Within ML-r2SCAN, Sn in the Au matrix (T = 550 K) is found to have a GB segregation free energy of -0.34 eV.

O-doped hcp-Co at 700 K was studied in ML-r2SCAN, where its GB segregation free energy equals -0.87 eV.

Within ML-r2SCAN, P in Mo at 550 K is found to have a GB segregation free energy of -1.82 eV.

Within ML-r2SCAN, H in the Ag matrix (T = 450 K) is found to have a GB segregation free energy of -0.01 eV.

Within ML-r2SCAN, H in the W matrix (T = 600 K) is found to have a GB segregation free energy of -1.42 eV.

Within ML-r2SCAN, Y in Ir at 450 K is found to have a GB segregation free energy of -1.50 eV.

In in the Ti matrix (T = 600 K) was studied in ML-r2SCAN, where its GB segregation free energy equals -0.23 eV.

Within ML-r2SCAN, F in the Al matrix (T = 450 K) is found to have a GB segregation free energy of -0.78 eV.

Pb in the Ru matrix (T = 700 K) was studied in ML-r2SCAN, where its GB segregation free energy equals -1.00 eV.

Within ML-r2SCAN, Ba in Au at 600 K is found to have a GB segregation free energy of -1.63 eV.

Within ML-r2SCAN, Ta in the Al matrix (T = 400 K) is found to have a GB segregation free energy of -0.33 eV.

Within ML-r2SCAN, Cl in the Mo matrix (T = 550 K) is found to have a GB segregation free energy of -2.26 eV.

Within ML-r2SCAN, In in the Ag matrix (T = 450 K) is found to have a GB segregation free energy of -0.14 eV.

Mn in the Ti matrix (T = 800 K) was studied in ML-r2SCAN, where its GB segregation free energy equals -0.17 eV.

Rh in the Cu matrix (T = 800 K) was studied in ML-r2SCAN, where its GB segregation free energy equals -0.13 eV.

Within ML-r2SCAN, Hf in Co at 500 K is found to have a GB segregation free energy of -0.78 eV.

Au in the Cu matrix (T = 550 K) was studied in ML-r2SCAN, where its GB segregation free energy equals -0.33 eV.

Within ML-r2SCAN, Pb in the Ir matrix (T = 700 K) is found to have a GB segregation free energy of -1.30 eV.

I in the Mo matrix (T = 650 K) was studied in ML-r2SCAN, where its GB segregation free energy equals -1.73 eV.

Re in the Ni matrix (T = 800 K) was studied in ML-r2SCAN, where its GB segregation free energy equals -0.16 eV.

Li in the Al matrix (T = 550 K) was studied in ML-r2SCAN, where its GB segregation free energy equals -0.22 eV.

Se in Pd at 600 K was studied in ML-r2SCAN, where its GB segregation free energy equals -0.73 eV.

K in the Ni matrix (T = 400 K) was studied in ML-r2SCAN, where its GB segregation free energy equals -2.03 eV.

Tc in Al at 550 K was studied in ML-r2SCAN, where its GB segregation free energy equals -0.28 eV.